compound  symmetry  system  functional  remark  result
melt-quenched amorphous SiYAlOx (Si:Y:Al = 73:17:10)  -  -  ML-r2SCAN+rVV10  a learned potential made the glass  per-atom formation energy -3.13 eV/atom
Rb3(SH)S  P21/c  (10-1) surface  ML-DFT-r2SCAN  -  surface energy σ 0.16 J m-2
a-Hf0.65H0.22Pt0.13 (2.368 g/cm3)  -  -  ML-DFT-r2SCAN  a learned potential made the glass  static dielectric constant 17.0
Bi3AuSe2  No. 65  -  ML-r2SCAN+rVV10  -  ω_p 5.58 eV
ZnBr2 bilayer  -  -  ML-r2SCAN+rVV10  this method failed a lab check  separation work 0.189 J m-2
Cs3Zn2As5  No. 19  V(Cs)^{×} center, Cs-rich  ML-r2SCAN+rVV10  -  E_form 2.29 eV
Ti5AlGaSi  No. 12  (11-1) surface plane  ML-DFT-r2SCAN  -  work function 3.84 eV
interface of In0.1875Al0.0625Ga0.75As with GaAs, strained to AlAs (001)  -  -  ML-HSE06 + spin-orbit coupling  this method failed a lab check  conduction band offset (second layer relative to the first layer) 0.13 eV
crystalline NbCdC2 on amorphous ZrO2 with 2 O/nm² between them  -  -  ML-DFT-r2SCAN  a learned potential made the glass  ideal work of separation with unrelaxed surfaces 3.09 J m-2
FeCuSb6  No. 12  -  ML-DFT-r2SCAN  -  ρ(300 K) 87 micro-ohm cm
a-Ge0.5As0.22Se0.22Si0.06  -  -  ML-r2SCAN+rVV10  a learned potential made the glass  E 48.7 GPa
K2SrNb2O7  No. 139  -  ML-DFT-r2SCAN  without LO-TO splitting  highest-frequency Γ mode without LO–TO splitting 779 cm⁻¹
Zr5Pd11Ru4Rh8  P4/mmm  -  ML-r2SCAN+rVV10  -  ω_p 4.20 eV
interface of β-Ga1.25Al0.75O3 with β-AlGa0.5In0.5O3, strained to β-Al0.5Ga1.5O3 (010)  -  -  an ML model of a dielectric-dependent hybrid + spin-orbit coupling  this method failed a lab check  valence band offset (first layer relative to the second layer) 0.03 eV
Sr2O3(OCs)4·5H2O  No. 5  -  ML-r2SCAN+rVV10  -  estimated band gap E_g 1.47 eV
a-Ti0.82Zr0.18Ox  -  -  ML-r2SCAN+rVV10  a learned potential made the glass  E 128 GPa
α-W  -  (110) surface plane  an ML model of the study of adsorption in HSE06 (starting from r2SCAN+rVV10's structures)  -  energy of carbon adsorption with the Heyd–Scuseria–Ernzerhof (HSE06) functional 1.09 eV
BaSrYZrZn20  No. 8  -  ML-DFT-r2SCAN  -  ω_p 3.26 eV
Sr15CaCo8Nb8O48  No. 8  -  ML-r2SCAN+U  without LO-TO splitting  highest-frequency Γ mode without LO–TO splitting 853 cm⁻¹
Be in Pt at 600 K  -  -  ML-DFT-r2SCAN  -  GB segregation free energy -0.39 eV
face-centered cubic Al  -  dilute Mo impurity  ML-DFT-r2SCAN  -  enthalpy of solution from the pure element -0.88 eV
K6Rb8Na2SnBr18  No. 1  -  ML-r2SCAN+rVV10  -  m_h 13.3 m0
UAu2  Fd-3m  (211) surface  ML-RPBE  -  adsorption energy of atomic nitrogen at the GGA-RPBE level -1.32 eV
a-S0.58As0.28Ga0.14  -  -  ML-r2SCAN+D3  a learned potential made the glass  ΔE_form -0.26 eV/atom